Estimated by a model fitted to DFT

Compound & Method & Remark & Work of separation [J/m²] \\
\hline
F-43m ScNiSb(100) on Pm-3m RbCaF3(100) & surrogate r2SCAN+rVV10 & - & 1 \\
Imma Zn2SnO4(001) [spinel (100)] on Fm-3m Xe(100) & surrogate r2SCAN+rVV10 & - & 0.22 \\
hexagonal AlB₂(0001) with a trigonal TiTe₂(0001) overlayer & surrogate r2SCAN+rVV10 & - & 0.59 \\
orthorhombic ZrSi(010) with a rhombohedral Ni₃S₂(101̄1) overlayer & surrogate r2SCAN+rVV10 & - & 1.87 \\
tetragonal Pb₂ZrTiO₆(110) [perovskite (100)] with a hexagonal Cr₂AlC(0001) overlayer & surrogate r2SCAN+rVV10 & this method failed a lab check: work of separation & 1.94 \\
Sc(0001) coating on BaWO₄(001) & surrogate r2SCAN+rVV10 & this method failed a lab check: a work of adhesion's change between two substrates & 1.94 \\
cubic NaCl(110) with a cubic BaMoO₃(111) overlayer & surrogate r2SCAN+rVV10 & this method failed a lab check: work of separation & 0.79 \\
Pm-3m ScPd3(110) on R-3m Bi2Te3(0001) & surrogate r2SCAN+rVV10 & this method failed a lab check: work of separation & 1.72 \\
Pm-3m VIr3(100) on Pnma BeAl2O4(101) & surrogate r2SCAN+rVV10 & this method failed a lab check: work of separation & 2.31 \\
cubic Mg₂Ge(111) with a rhombohedral KErS₂(101̄4) overlayer & surrogate r2SCAN+rVV10 & - & 0.82 \\
Pm-3m ZrRh3(111) on P63/mmc Na3P(0001) & surrogate r2SCAN+rVV10 & this method failed a lab check: work of separation & 1.49 \\
rhombohedral MgCN₂(011̄2) with a tetragonal SnO₂(101) overlayer & surrogate r2SCAN+rVV10 & - & 0.72 \\